Surrogate-model predictions

## Pnnm Pd2B(010) on R-3 La4Ti3O12(01-12)
ML-predicted r2SCAN+rVV10 results
remark: this method failed a lab check: work of separation
work of separation (WoS): 1.3 J/m2

## TiB2(10-11) grown on PtSi(011)
ML-predicted r2SCAN+rVV10 results
work of separation (WoS): 2.7 J/m2

## Fm-3m Ir(100) on Pnnm CaCl2(110)
ML-predicted r2SCAN+rVV10 results
remark: this method failed a lab check: work of separation
work of separation (WoS): 0.7 J/m2

## Mo(111) grown on Rb2PtCl6(111)
ML-predicted r2SCAN+rVV10 results
remark: this method failed a lab check: work of separation
work of separation (WoS): 1.6 J/m2

## TbHg(110) grown on Cu(111)
ML-predicted r2SCAN+rVV10 results
work of separation (WoS): 2.6 J/m2

## Ir2P(100) grown on K(100)
ML-predicted r2SCAN+rVV10 results
work of separation (WoS): 1.6 J/m2

## TaB(010) grown on AgScSe2(10-10)
ML-predicted r2SCAN+rVV10 results
remark: this method failed a lab check: work of separation
work of separation (WoS): 2.7 J/m2

## I4/mmm HfH2(101) on P63/m Nb3S4(10-10)
ML-predicted r2SCAN+rVV10 results
work of separation (WoS): 1.5 J/m2